Surrogate-model predictions for materials that may not exist

an ML model of the study of adsorption in HSE06+D4 (starting from r²SCAN's structures) run on orthorhombic In2ZnSiAs4 (P222_1), (001) face finished: H* adsorption energy ΔE_ads (hybrid DFT, HSE06+D4) = 0.30 eV
an ML model of the study of adsorption in HSE06 (starting from r²SCAN's structures) run on cubic AlNi2Si (Fm-3m), (110) face finished: HSE06 adsorption energy of COOH = -1.02 eV
ML-RPBE run on monoclinic CoFe6 (C2/m), (021) face finished: DFT-RPBE OH adsorption energy = -0.73 eV
ML-RPBE run on Ga2Si2O7 (P21/c), (302) surface finished: E_ad of Cl using RPBE = 0.90 eV
an ML model of the study of adsorption in HSE06+D4 (starting from r²SCAN's structures) run on orthorhombic Pt7AsLi16 (F222), (103) face finished: S* adsorption energy ΔE_ads (hybrid DFT, HSE06+D4) = -2.56 eV
an ML model of the study of adsorption in HSE06+D4 (starting from r²SCAN's structures) run on rhombohedral Ir6RuLa12 (R-3), (0001) face finished: N* adsorption energy ΔE_ads (hybrid DFT, HSE06+D4) = -1.28 eV
ML-RPBE run on monoclinic Zr19Ge20 (P2/c), (010) face finished: E_ad of H using RPBE = -0.16 eV
an ML model of the study of adsorption in HSE06+D4 (starting from r²SCAN's structures) run on TeSn2 (P6422), (11-21) surface finished: ΔE_ads(CO) at the HSE06-D4 level = -0.30 eV
an ML model of the study of adsorption in HSE06+D4 (starting from r²SCAN+rVV10's structures) run on tetragonal ordered In0.875Ga0.125GeS (P4_2/mcm), (100) face finished: S* adsorption energy ΔE_ads (hybrid DFT, HSE06+D4) = -0.44 eV
ML-RPBE run on orthorhombic Y3PB (Cmcm), (130) face finished: E_ad of H using RPBE = -1.13 eV
ML-RPBE run on monoclinic Ni3BaO6 (C2), (001) face finished: DFT-RPBE OH adsorption energy = 0.68 eV
ML-RPBE run on hexagonal NiCrP (P-62m), (11-21) face finished: E_ad of H using RPBE = -0.61 eV